Estimated by a model fitted to DFT

ML-estimated HSE run on ordered Hf0.5Zr0.5O2 (Pc), W–Cu defect pair (W_Hf–Cu_i), an ordered alloy finished: complex binding energy for (W_Hf–Cu_i)^{2+} formed from W_Hf^{1+} + Cu_i^{1+} (positive = bound) = 0.28 eV
ML-HSE run on Ge (germanium), S–Cr defect pair (S_Ge–Cr_i) finished: complex binding energy for (S_Ge–Cr_i)^{1+} formed from S_Ge^{0} + Cr_i^{1+} (positive = bound) = 1.27 eV
ML-estimated HSE run on 3C-silicon carbide (F-43m), P–Li defect pair (P_Si–Li_i) finished: complex binding energy for (P_Si–Li_i)^{2+} formed from P_Si^{1+} + Li_i^{1+} (positive = bound) = -0.53 eV
surrogate HSE run on 2H-molybdenum(IV) sulfide (P63/mmc), Ca–Ti defect pair (Ca_Mo–Ti_Mo) finished: complex binding energy for (Ca_Mo–Ti_Mo)^{3-} formed from Ca_Mo^{2-} + Ti_Mo^{1-} (positive = bound) = -0.5 eV
ML-estimated HSE run on α-aluminium oxide (R-3c), Be–W defect pair (Be_Al–W_Al) finished: complex binding energy for (Be_Al–W_Al)^{2-} formed from Be_Al^{1-} + W_Al^{1-} (positive = bound) = -0.23 eV
ML-predicted HSE run on InP (indium(III) phosphide), Be–Zr defect pair (Be_In–Zr_In) finished: complex binding energy for (Be_In–Zr_In)^{0} formed from Be_In^{1-} + Zr_In^{1+} (positive = bound) = 0.28 eV
ML-predicted HSE run on monoclinic zirconium oxide, Hf–Na defect pair (Hf_Zr–Na_Zr) finished: complex binding energy for neutral defects (positive = bound) = 0.22 eV
ML-estimated HSE run on baddeleyite-type hafnium dioxide, Te–C defect pair (Te_O–C_i) finished: complex binding energy for (Te_O–C_i)^{4+} formed from Te_O^{0} + C_i^{4+} (positive = bound) = 1.08 eV